# Learned estimates of DFT results

[ML-r2SCAN+rVV10] cubic FeNi3(111)/trigonal Ti2O(01-11) junction (remark: this method failed a lab check): ideal work of separation (W_sep) = 3.70 J/m²
[ML-r2SCAN+rVV10] orthorhombic ZrSi2(021)/cubic TbZn(110) junction (remark: this method failed a lab check): ideal work of separation (W_sep) = 2.65 J/m²
[ML-r2SCAN+rVV10] hexagonal PtSb(10-10)/monoclinic Ba2Bi2O5(100) junction (remark: this method failed a lab check): ideal work of separation (W_sep) = 0.60 J/m²
[ML-r2SCAN+rVV10] hexagonal NbB2(10-11)/tetragonal InGaAs2(100) [zincblende (110)] junction (remark: this method failed a lab check): ideal work of separation (W_sep) = 1.30 J/m²
[ML-r2SCAN+rVV10] Fm-3m SrS(100) on F-43m YNiBi(100) (remark: this method failed a lab check): ideal work of separation (W_sep) = 1.11 J/m²
[ML-r2SCAN+rVV10] orthorhombic Co2Si(101)/monoclinic In2Ge2O7(010) junction (remark: this method failed a lab check): ideal work of separation (W_sep) = 2.06 J/m²
[ML-r2SCAN+rVV10] Pmmn RuB2(001) on I41/amd ScVO4(101) (remark: this method failed a lab check): ideal work of separation (W_sep) = 1.43 J/m²
[ML-r2SCAN+rVV10] orthorhombic Al4CO4(010)/rhombohedral Sr2NI(10-14) junction (remark: this method failed a lab check): ideal work of separation (W_sep) = 0.86 J/m²
[ML-r2SCAN+rVV10] tetragonal CsAgO(110)/cubic KBr(100) junction (remark: this method failed a lab check): ideal work of separation (W_sep) = 0.27 J/m²
[ML-r2SCAN+rVV10] orthorhombic LaOS(111)/cubic InP(110) junction (remark: this method failed a lab check): ideal work of separation (W_sep) = 0.71 J/m²
[ML-r2SCAN+rVV10] P-31m SrSb2O6(10-11) on Fd-3m ZnGa2O4(100), fit 2 (remark: this method failed a lab check): ideal work of separation (W_sep) = 1.96 J/m²
[ML-r2SCAN+rVV10] trigonal PtS2(0001)/cubic Ta(100) junction (remark: this method failed a lab check): ideal work of separation (W_sep) = 3.42 J/m²